# ML estimates for possibly hypothetical materials

Compound & Space group & Functional & Remark & Highest-frequency Γ mode without LO–TO splitting [1/cm] \\
\hline
tetragonal BaSrZnWO6 & I-4, #82 & ML-DFT (r2SCAN) & without LO-TO splitting & 832 \\
orthorhombic Cs3Y2TlHI9 & Cmcm, #63 & ML-r2SCAN+rVV10 & without LO-TO splitting & 746 \\
tetragonal CaLa2S4 & I-42d, #122 & ML-DFT (r2SCAN) & without LO-TO splitting & 284 \\
SrHo2Te3 & P63/mmc & ML-DFT (r2SCAN) & without LO-TO splitting & 163 \\
Y7FeCo13Rh7 & P1 & ML-DFT (r2SCAN) & without LO-TO splitting & 294 \\
monoclinic Tl2MoO4 & C2, #5 & ML-DFT (r2SCAN) & without LO-TO splitting & 884 \\
triclinic CsK3SiAuF13 & P1, #1 & ML-r2SCAN+rVV10 & without LO-TO splitting & 810 \\
orthorhombic Nd3Y3In2Ni2S14 & Cmc21, #36 & ML-DFT (r2SCAN) & without LO-TO splitting & 365 \\
orthorhombic RaSr2F6 & C2221, #20 & ML-DFT (r2SCAN) & without LO-TO splitting & 376 \\
tetragonal Sc3TiCu4 & P4/mmm, #123 & ML-DFT (r2SCAN) & without LO-TO splitting & 259 \\
orthorhombic Cs2SiAcS4 & Fddd, #70 & ML-r2SCAN+rVV10 & without LO-TO splitting & 520 \\
triclinic TaAlZnGa3Ir2 & P-1, #2 & ML-DFT (r2SCAN) & without LO-TO splitting & 337 \\
triclinic Ca2Co(SeO3)3 & P-1, #2 & ML-r2SCAN+U & without LO-TO splitting & 856 \\
tetragonal La6Al2IrRh2O18 & P4, #75 & ML-DFT (r2SCAN) & without LO-TO splitting & 752 \\
orthorhombic Ba8Pa2V2Ga6O25 & P212121, #19 & ML-DFT (r2SCAN) & without LO-TO splitting & 799 \\
hexagonal W3TcS8 & P-6m2, #187 & ML-r2SCAN+rVV10 & without LO-TO splitting & 461 \\
tetragonal CsZn4P3 & P4/mmm, #123 & ML-DFT (r2SCAN) & without LO-TO splitting & 314 \\
tetragonal BaAl2O4 & P4/nbm, #125 & ML-r2SCAN+rVV10 & without LO-TO splitting & 898 \\
triclinic Cu3SiSb2Cl12F6 & P-1, #2 & ML-r2SCAN+U+rVV10 & without LO-TO splitting & 697 \\
monoclinic Ge5OSe4 & P21/c, #14 & ML-DFT (r2SCAN) & without LO-TO splitting & 549 \\
trigonal NaMnCrF6 & P321, #150 & ML-r2SCAN+U & without LO-TO splitting & 573 \\
Pr2ScGaO6 & P21/c & ML-hybrid DFT (HSE06) & without LO-TO splitting & 681 \\
rhombohedral K2NaGaO3 & R-3m, #166 & ML-DFT (r2SCAN) & without LO-TO splitting & 711 \\
triclinic Cd2TeS & P1, #1 & ML-r2SCAN+rVV10 & without LO-TO splitting & 277 \\
orthorhombic CsSrNO4 & Pnma, #62 & ML-DFT (r2SCAN) & without LO-TO splitting & 1185 \\
monoclinic Na3LiZrSe4 & P21, #4 & ML-r2SCAN+rVV10 & without LO-TO splitting & 353 \\
Sn6N5 & C2/m & ML-DFT (r2SCAN) & without LO-TO splitting & 555 \\
In2C4As2N2H16S7 & C2/c & ML-r2SCAN+rVV10 & without LO-TO splitting & 3329 \\
rhombohedral HfSi2P6S18 & R3m, #160 & ML-r2SCAN+rVV10 & without LO-TO splitting & 650 \\
monoclinic BaAlV3P2O8F9 & P21/m, #11 & ML-r2SCAN+U & without LO-TO splitting & 1194 \\
Pr2Ag2MoSe2O11 & C2/c & ML-DFT (r2SCAN) & without LO-TO splitting & 903 \\
monoclinic NaLiRuF6 & C2/c, #15 & ML-DFT (r2SCAN) & without LO-TO splitting & 617 \\